# Neural-network predictions for real and hypothetical materials

amorphous Si68Ba32 oxynitride with 31% N; ML-r2SCAN+rVV10 (remark: a learned potential made the glass); Young's modulus: 74 GPa
a-Si0.63Ti0.3Al0.07O1.82N0.1; ML-r2SCAN+rVV10 (remark: a learned potential made the glass); Young's modulus: 76 GPa
a-Ga2O3-GeO2-MgO (molar ratio 39.9:43.4:16.8); ML-r2SCAN+rVV10 (remark: a learned potential made the glass); Young's modulus: 98 GPa
a-Hf0.7Al0.2Si0.1O1.71N0.13; ML-r2SCAN+rVV10 (remark: a learned potential made the glass); Young's modulus: 147 GPa
a-Si0.91Zr0.09O0.27N1.15; ML-r2SCAN+rVV10 (remark: a learned potential made the glass); Young's modulus: 213 GPa
a-GeO2-ZnO (molar ratio 53:47); ML-r2SCAN+rVV10 (remark: a learned potential made the glass); Young's modulus: 75 GPa
a-ZrO2-La2O3-Al2O3 (molar ratio 57.1:22.1:20.7); ML-r2SCAN+rVV10 (remark: a learned potential made the glass); Young's modulus: 112 GPa
a-TeO2-La2O3-GeO2 (molar ratio 64.2:23.5:12.3); ML-r2SCAN+rVV10 (remark: a learned potential made the glass); Young's modulus: 49.6 GPa
a-Si0.62B0.19Y0.19O1.41N0.27; ML-r2SCAN+rVV10 (remark: a learned potential made the glass); Young's modulus: 84 GPa
a-HfO2-Nb2O5-GeO2-Ta2O5 (molar ratio 86.2:8.8:3.3:1.7); ML-r2SCAN+rVV10 (remark: a learned potential made the glass); Young's modulus: 135 GPa
a-Al2O3-SrO-SiO2 (molar ratio 25.8:41.5:32.7); ML-r2SCAN+rVV10 (remark: a learned potential made the glass); Young's modulus: 76 GPa
a-HfO2-BaO-Al2O3 (molar ratio 61.5:28.6:9.9); ML-r2SCAN+rVV10 (remark: a learned potential made the glass); Young's modulus: 93 GPa
a-Al2O3-SiO2-B2O3 (molar ratio 35.9:47.3:16.8); ML-r2SCAN+rVV10 (remark: a learned potential made the glass); Young's modulus: 81 GPa
a-Te72Se16Ge12; ML-r2SCAN+rVV10 (remark: a learned potential made the glass); Young's modulus: 18.3 GPa
Cu61La39 metallic glass; ML-DFT (r2SCAN) (remark: a learned potential made the glass; the modulus is about 15% above a fully relaxed glass's); Young's modulus: 39.6 GPa
a-Al0.85Si0.15O0.75N0.55; ML-r2SCAN+rVV10 (remark: a learned potential made the glass); Young's modulus: 192 GPa